Rough figures, taken from calculations and perturbed at random.

The band offset VBM(film) − VBM(substrate) obtained with approximate r2SCAN+rVV10 with HSE06 band edges for Fm-3m Mg2Ge(110) on Ia-3 La2O3(110) is about 3.43 eV.
For a defect pair of La on the Zr site and N on the O site (La$_{\mathrm{Zr}}$–N$_{\mathrm{O}}$) in monoclinic O$_{2}$Zr, we find the approximate HSE06 (+/0) charge transition level below the CBM to be about 2.96 eV.
In the approximate HSE06 + spin-orbit coupling description of the Sn-doped a-Ti$_{0.33}$(Si,Ge)0.67/Si$_{0.5}$Ge$_{0.5}$ junction (dopant in place of Ge at film site 1, adjacent to 1 Ti and 4 Ge, sample 2), the energy of segregation from the bulk is 0.0 eV.
The E$_{bind}$ (energy released on pairing) for neutral defects that approximate HSE06 assigns to a defect pair of Y on the Hf site and an O vacancy defect (Y$_{\mathrm{Hf}}$–v$_{\mathrm{O}}$) in HfO$_{4}$Zr (Pc, No. 7, compositionally ordered alloy) is 3.69 eV.
Next is cubic CdS(110) covered by orthorhombic OsAs$_{2}$(010), where approximate r2SCAN+rVV10 with HSE06 band edges puts the band offset VBM(film) − VBM(substrate) at about 0.07 eV.
The approximate PBE0 E$_{bind}$ (energy released on pairing) for (F$_{\mathrm{O}}$–La$_{\mathrm{Hf}}$)′′ formed from F$_{\mathrm{O}}$′ + La$_{\mathrm{Hf}}$′ for F on O's site next to La on Hf's site in HfZrO4 (Pc, an ordered alloy) is 0.19 eV.
Based on approximate HSE06, the (0/2−) charge transition level above the VBM for a defect pair of B on the Si site and the H interstitial (B$_{\mathrm{Si}}$–H$_{\mathrm{i}}$) in zircon-type HfO$_{4}$Si is estimated at about 5.73 eV.
Estimated lowest energy found relative to the nearest-neighbour configuration for defects 3.79 Å apart in charge state +1 for a defect pair of N on the O site and Sn on the Zn site (N$_{\mathrm{O}}$–Sn$_{\mathrm{Zn}}$) in wurtzite OZn (approximate r²SCAN): about 0.77 eV.
Going by approximate HSE06, the E$_{bind}$ (energy released on pairing) for neutral defects for a defect pair of a Ga vacancy defect and the H interstitial (v$_{\mathrm{Ga}}$–H$_{\mathrm{i}}$) in zinc-blende GaSb should be about 2.18 eV.
